Approximate values from a learned model for real and hypothetical materials (not simulated directly)

Q: What does ML-DFT-r2SCAN give for amorphous Al61Sr21As14Ti4 oxide (remark: a learned potential made the glass)?
A: The per-atom formation energy is -3.0 eV atom⁻¹.

Task: estimate the ML-DFT-r2SCAN result for trigonal PdPt(BO3)2 [P31m].
Answer: shear modulus 86 GPa

Task: estimate the ML-DFT-r2SCAN result for Sc dissolved in Ni at 600 K.
Answer: grain boundary segregation free energy -0.9 eV

Q: What does ML-DD-RSH-CAM give for selenium on the magnesium site in hexagonal magnesium selenide (MgSe) [P63mc] (remark: further charges may be stable)?
A: The (0/−) level relative to the valence band maximum is 2.9 eV.